Surrogate-model predictions

surrogate r2SCAN+rVV10 run on film of hexagonal YB2(10-10) on cubic C(110) (remark: this method failed a lab check: work of separation) finished: work of separation = 5.29 J/m²
surrogate r2SCAN+rVV10 run on film of hexagonal WB2(10-12) on orthorhombic NiB(010) finished: work of separation = 3.65 J/m²
surrogate r2SCAN+rVV10 run on film of cubic SrTl(110) on cubic MgPd(100) finished: work of separation = 2.32 J/m²
surrogate r2SCAN+rVV10 run on film of tetragonal NbRu(101) on tetragonal NbP(001) finished: work of separation = 4.43 J/m²
surrogate r2SCAN+rVV10 run on Fm-3m SrS(100) on I-42d AgInS2(110) finished: work of separation = 0.64 J/m²
surrogate r2SCAN+rVV10 run on Fm-3m Au(100) on P-3m1 Ag2F(01-11) finished: work of separation = 1.75 J/m²
surrogate r2SCAN+rVV10 run on Co(0001) on YVO4(110) (zircon structure) (remark: this method failed a lab check: a work of adhesion's change between two substrates) finished: work of separation = 1.15 J/m²
surrogate r2SCAN+rVV10 run on film of hexagonal Zn(0001) on orthorhombic BaB2Se6(001) (remark: this method failed a lab check: work of separation) finished: work of separation = 0.38 J/m²
surrogate r2SCAN+rVV10 run on Fm-3m NbN(100) on Pm-3m RuAl(111) finished: work of separation = 3.73 J/m²
surrogate r2SCAN+rVV10 run on film of orthorhombic LaScO3(100) on orthorhombic BaZnF4(010) finished: work of separation = 1.08 J/m²
surrogate r2SCAN+rVV10 run on film of monoclinic As2Te3(001) on trigonal MgI2(0001) finished: work of separation = 0.2 J/m²
surrogate r2SCAN+rVV10 run on film of cubic Fe(100) on TiO2(100) [P42/mnm] (remark: this method failed a lab check: work of separation) finished: work of separation = 1.61 J/m²
surrogate r2SCAN+rVV10 run on film of orthorhombic ScGe2(021) on orthorhombic V6Si5(011) finished: work of separation = 2.56 J/m²
surrogate r2SCAN+rVV10 run on Pm-3m LaSn3(111) on P21/c MoO2(100) finished: work of separation = 1.07 J/m²
surrogate r2SCAN+rVV10 run on film of cubic PtIn2(111) on hexagonal Ru7B3(0001) finished: work of separation = 2.92 J/m²
surrogate r2SCAN+rVV10 run on film of cubic CdS(110) on orthorhombic RuAl2(001) finished: work of separation = 1.32 J/m²